Estimates for ideal, clean interfaces

Task: estimate the ML-r2SCAN+rVV10 result for a Ta$_2$AlC(0001)/SrAg$_5$(0001) stack.
Answer: work of separation 3.19 J/m²

Task: estimate the ML-r2SCAN+rVV10 result for a strontium indate (100)/boron carbide (010) stack.
Answer: work of separation 3.51 J/m²

Q: What does ML-r2SCAN+rVV10 give for a nickel(111)/CoGa$_3$(111) stack?
A: The work of separation is 3.31 J/m².

Q: What does ML-r2SCAN+rVV10 give for a NbIr$_3$(100)/SnF$_3$(100) stack (remark: this method failed a lab check: work of separation)?
A: The work of separation is 2.04 J/m².

Q: What does ML-r2SCAN+rVV10 give for a VRh$_3$(100)/V$_3$B$_2$(100) stack?
A: The work of separation is 5.74 J/m².

Q: What does ML-r2SCAN+rVV10 give for a scandium niobate (110)/cubic cadmium selenide (110) stack?
A: The work of separation is 0.46 J/m².

Q: What does ML-r2SCAN+rVV10 give for a neodymium monosulfide (100)/ditantalum boride (001) stack?
A: The work of separation is 2.41 J/m².

Task: estimate the ML-r2SCAN+rVV10 result for an indium monotelluride (100)/SRO(010) stack.
Answer: work of separation 1.26 J/m²

Q: What does ML-r2SCAN+rVV10 give for Fm-3m Cu(100) on I41/a BaMoO4(001) (remark: this method failed a lab check: work of separation)?
A: The work of separation is 0.74 J/m².

Task: estimate the ML-r2SCAN+rVV10 result for a vanadium aluminum carbide (0001)/dinickel germanide (100) stack.
Answer: work of separation 4.22 J/m²

Task: estimate the ML-r2SCAN+rVV10 result for a hafnium digermanide (010)/Ca$_3$GeO(121) stack (remark: this method failed a lab check: work of separation).
Answer: work of separation 1.42 J/m²

Task: estimate the ML-r2SCAN+rVV10 result for a SrZrN$_2$(10-14)/rubidium oxide (110) stack.
Answer: work of separation 0.7 J/m²

Task: estimate the ML-r2SCAN+rVV10 result for a tin(110)/tantalum diantimonide (10-1) stack.
Answer: work of separation 1.05 J/m²

Task: estimate the ML-r2SCAN+rVV10 result for an AuSn(0001)/Pd$_3$Sn(111) stack.
Answer: work of separation 2.19 J/m²

Q: What does ML-r2SCAN+rVV10 give for a SrTl(100)/Mn$_2$Au(001) stack?
A: The work of separation is 2.12 J/m².

Q: What does ML-r2SCAN+rVV10 give for a hexagonal gallium nitride (0001)A/barium carbonate (001) stack?
A: The work of separation is 1.2 J/m².